Learned estimates of DFT results for real and hypothetical materials (not first-principles results):

Within ML-HSE06 with spin–orbit coupling, Zn0.4375Cd0.5625Se/Cd0.875Mg0.125Te on Al0.75Ga0.25Sb(110) (remark: this method failed a lab check) is found to have a ΔEc (second layer relative to the first layer) of 0.90 eV.